Machine-learning estimates, not calculations

Task: estimate the surrogate hybrid DFT (HSE06) result for the Ge-Mn pair (Ge_Al–Mn_Al) in alpha-Al₂O₃.
Answer: Eb for Fermi level in the middle of the gap (positive = bound) 0.66 eV

Q: What does surrogate hybrid DFT (HSE06) give for the Mo-N pair (Mo_In–Nᵢ) in cubic In₂O₃?
A: The Eb for Mo_In²⁺ + Nᵢ⁰ → (Mo_In-Nᵢ)²⁺ (positive = bound) is 1.64 eV.

Task: estimate the estimated hybrid DFT (HSE06) result for F on O's site next to interstitial Ga in beta-Ga2O3 [C2/m].
Answer: Eb for neutral pair from neutral constituents (positive = bound) 0.32 eV

Task: estimate the estimated hybrid DFT (HSE06) result for Be on C's site next to interstitial Co in C [Fd-3m].
Answer: Eb for Be_C²⁻ + Coᵢ⁺ → (Be_C-Coᵢ)⁻ (positive = bound) 3.57 eV

Task: estimate the surrogate hybrid DFT (HSE06) result for the Fe-Ti pair (Fe_In–Ti_In) in zinc-blende InP.
Answer: Eb for Fermi level in the middle of the gap (positive = bound) 0.3 eV

Q: What does ML-predicted hybrid DFT (HSE06) give for Ba on Sn's site next to In on Sn's site in alpha-SnO [P4/nmm]?
A: The Eb for Ba_Sn⁰ + In_Sn⁻ + h⁺ → (Ba_Sn-In_Sn)⁰ (positive = bound) is 0.11 eV.

Q: What does surrogate hybrid DFT (HSE06) give for Be on Si's site next to Ti on Hf's site in HfSiO4 [I41/amd]?
A: The Eb for Be_Si⁺ + Ti_Hf⁰ → (Be_Si-Ti_Hf)⁺ (positive = bound) is 0.41 eV.

Task: estimate the ML-hybrid DFT (HSE06) result for the Na-Ti pair (Na_La–Ti_La) in A-La₂O₃.
Answer: Eb for Fermi level in the middle of the gap (positive = bound) 0.49 eV